Surrogate-model predictions

According to ML-predicted HSE06, a defect pair of substitutional arsenic on the oxygen site and substitutional carbon on the nitrogen site in sinoite (Si₂N₂O) (remark: shallow levels aren't counted) has a transition level above valence band (+2/+1) of 0.77 eV.
At the ML-predicted HSE06 level, Ag on Ga's site next to Te on Sb's site in zinc-blende GaSb in F-43m shows a binding energy (positive if they attract) (Fermi level at mid-gap) of 0.72 eV.
According to ML-HSE06, a defect pair of substitutional niobium on the hafnium site and a potassium interstitial in m-HfO₂ (remark: shallow levels aren't counted) has a transition level above valence band (+1/0) of 4.18 eV.
According to estimated r2SCAN, diffusion of the Li_Al-V_Al complex in θ-Al₂O₃ (-5 charge state) has a migration barrier of 2.22 eV.
According to estimated HSE06, diffusion of the Re_Zn-V_Zn complex in zinc blende ZnTe (+1 charge state) has a migration barrier of 1.86 eV.
At the ML-estimated r2SCAN level, Li migration by the vacancy mechanism in SiC in P63mc (4H, on Si's site, paired with a vacancy of Si, charge +1) shows a migration barrier of 3.53 eV.
At the surrogate HSE06 level, a defect pair of a chromium interstitial and an iron interstitial in zinc blende GaAs (remark: shallow levels aren't counted) shows a transition level above valence band (+1/0) of 0.94 eV.
According to surrogate HSE06, Al on Y's site next to K on Y's site in cubic Y2O3 in Ia-3 (remark: shallow levels aren't counted) has a transition level above valence band (-1/-2) of 1.62 eV.
At the ML-estimated HSE06 level, P on Si's site next to interstitial Si in zinc-blende SiGe in F-43m (an ordered alloy) (remark: shallow levels aren't counted) shows a transition level below conduction band (+3/+1) of 1.08 eV.
At the surrogate r2SCAN level, diffusion of interstitial manganese in zircon-type HfSiO₄ (+2 charge state) shows a migration barrier of 0.37 eV.
According to ML-estimated HSE06, a defect pair of substitutional iron on the silicon site and substitutional scandium on the silicon site in alpha-quartz SiO₂ in P3₂21 (remark: shallow levels aren't counted) has a transition level below conduction band (+1/0) of 7.13 eV.
According to ML-predicted HSE06, a defect pair of a manganese interstitial and an oxygen interstitial in diamond cubic Si has a binding energy (positive if they attract) (between neutral defects) of 0.65 eV.
According to ML-estimated HSE06, a defect pair of substitutional lanthanum on the zirconium site and a lithium interstitial in monoclinic ZrO₂ (remark: shallow levels aren't counted) has a transition level below conduction band (+1/0) of 4.61 eV.
At the ML-HSE06 level, a defect pair of substitutional calcium on the gallium site and substitutional germanium on the gallium site in wurtzite GaN shows a binding energy (positive if they attract) (Ca_Ga(-1) + Ge_Ga(+1) → Ca_Ga–Ge_Ga(0)) of 0.56 eV.
According to ML-estimated r2SCAN, diffusion of interstitial silicon in zinc blende GaP (+2 charge state) has a migration barrier of 1.2 eV.
At the surrogate r2SCAN level, diffusion of the S_O-V_O complex in tetragonal SnO (neutral) shows a migration barrier of 2.11 eV.